Estimates, from a fitted model

# ML-estimated coefficient of thermal conductivity [W/(m K)]
Ti3Al3Ga5O18: 4.3
Sr3BSb3P4: 1.4
Tl3Ta0.94B0.06Se4: 0.31
SmOSbSe2: 1.5
Li8HfSe6: 1.6
LiAlCdGa4Sb6: 2.9
Fe1.96Mg0.04GeO4: 4.1
SnEuS2: 1.1
KAgI2: 0.41
Ba2Zn3O5: 2.6
CoPd2: 80
As3O: 3.5
Cu0.55Ag0.4AlO0.06S1.94: 1.1
cubic AlNbNi (F-43m): 10
K2ZrHCl7: 0.69
Cs3Bi2Br6Cl3: 0.22
Ca2.88Fe0.09Mn0.03Al2Ge1.8Si1.2O12: 4.6
AgBi0.85In0.15S2: 0.35
Cs3TbTa2S8: 0.66
K3B4F15: 2.4
Zr2CoP: 15
Sc0.47Al0.53N: 14
SrIn2Se4: 1.1
Cd0.7Zn0.3Te: 2.6